These calculated values have been blurred a little, so none is exact.

Density functional theory with approximate r2SCAN puts the grain-boundary segregation free energy ΔG_seg for a solid solution of carbon in ruthenium at a temperature of 400 K at about -1.35 eV.
The approximate HSE06 ΔE_seg (GaAs bulk → interface) for the oxygen interstitial defect at the interface formed by GaAs on the (001) face of germanium (impurity sheet density 1.55×10¹⁴ cm⁻²) (remark: a nearly equal site gives another shift) is -0.6 eV.
For Hf on Al's site next to Mg on Al's site in α-Al2O3 (R-3c), the approximate HSE06 charge-state transition level (0/−1) under the CBM is 1.23 eV.
With exchange and correlation described by approximate r2SCAN+rVV10 with HSE06 band edges, the VBO (film − the substrate) for a 4H SiC(0001)A/CaH2(001) stack is 1.6 eV.
[approximate r2SCAN] The per-defect segregation energy for a Σ19(116) grain boundary in W, second form, with H for its roomy atom is 1.49 eV.
Approximate HSE06 puts the charge-state transition level (0/−1) under the CBM for the complex formed by a N atom occupying an O lattice site and a Zr atom occupying an Al lattice site (N(O)–Zr(Al)) in alpha-aluminum(III) oxide (R-3c) at 1.33 eV.
The short answer is that the approximate r2SCAN energy at the Ge site in bulk Si0.5Ge0.5 relative to the main interface site for Bi substituting for Ge or Si at the interface between Si0.5Ge0.5 and the Ge(001) substrate (impurity sheet density 1.55×10¹⁴ cm⁻²) (remark: the alloy is an ordered stand-in) is about -0.02 eV.
For reference, the approximate r2SCAN charge-state transition level (+6/+4) referenced to the VBM for the complex formed by a C atom occupying an O lattice site and a Hf atom occupying a Zr lattice site (C(O)–Hf(Zr)) in monoclinic zirconium(IV) oxide (remark: C_O–Hf_Zr(+6) may not be converged) is 1.6 eV.
If you need the pairing energy (neutral defects, > 0 is attractive) for the complex formed by an O atom occupying a P lattice site and a H interstitial (O(P)–H(i)) in cubic indium monophosphide (F-43m) (remark: O_P–H_i(0) has rearranged away from the named sites), approximate HSE06 gives 1.22 eV.
Here the pairing energy ((Al(Ge)-N(O)) (q = -1) from Al(Ge) (q = -1) + N(O) (q = 0), > 0 is attractive) for Al on Ge's site next to N on O's site in alpha-quartz GeO2 (P3121) is given by approximate PBE0 as about 0.2 eV.
